# ML estimates for real and hypothetical materials (not first-principles results)

compound; method; remark; total dielectric constant (electronic + ionic)
non-crystalline 56.8Ta2O5·20.8GeO2·19.2SiO2·3.2La2O3; ML-r²SCAN; a learned potential made the glass; 14.4
non-crystalline Si0.74Al0.26O0.73N0.76; ML-r²SCAN; a learned potential made the glass; 7.35
non-crystalline 82.4SiO2·17.6Li2O; ML-r²SCAN; a learned potential made the glass; 5.18
amorphous Ga22Ge19Se59; ML-r²SCAN; a learned potential made the glass; 12.6
non-crystalline 46Ga2O3·39.4ZnO·14.6SnO2; ML-r²SCAN; a learned potential made the glass; 12.2
non-crystalline Si0.82Y0.18O1.342N0.379; ML-r²SCAN; a learned potential made the glass; 7.26
non-crystalline Nb0.85Hf0.15O2.079N0.231; ML-r²SCAN; a learned potential made the glass; 24.8
amorphous Si57B43 oxynitride with 43% N; ML-r²SCAN; a learned potential made the glass; 4.92
non-crystalline 60.2TiO2·20.5La2O3·19.3HfO2; ML-r²SCAN; a learned potential made the glass; 24.9
non-crystalline 36.1P2O5·34SiO2·29.9ZrO2; ML-r²SCAN; a learned potential made the glass; 6.44
amorphous Si68B19Al13 oxide; ML-r²SCAN; a learned potential made the glass; 3.97
amorphous Ti41Se44Te15; ML-r²SCAN; a learned potential made the glass; 23.4